Approximate values: calculated results with some random noise added.

Next is a CuSe₂/3C-SiC(110) Schottky contact (remark: this method failed its lab check), where approximate r2SCAN with HSE06 band edges puts the n-SBH at 0.34 eV.
Result for F migration by the vacancy mechanism in LiTaO3 (R3c, rhombohedral, on O's site, paired with a vacancy of O, charge +3) (remark: The guest and the vacancy have formal charges of one sign, so they may repel, and be kept together only by the definition), approximate HSE06 hybrid DFT level, barrier to long-range migration in three dimensions: about 1.5 eV.
Approximate HSE06 hybrid DFT predicts the metastable trap depth E_c − E_t (2-/3-) for C on O's site next to Ca on Zr's site in monoclinic ZrO2 (P21/c) to be 1.54 eV.
Approximate HSE06 hybrid DFT predicts the E_b (neutral pair from neutral constituents, isolated defects minus complex) for a S–vacancy defect pair (S_{C}–V_{C}) in diamond (C) to be about 10.64 eV.
This section concerns vacancy-assisted diffusion of substitutional Mg on Zn sites in ZnS (F4̄3m, zinc-blende, 2- charge state), whose barrier to long-range migration in three dimensions in approximate HSE06 hybrid DFT is 0.9 eV.
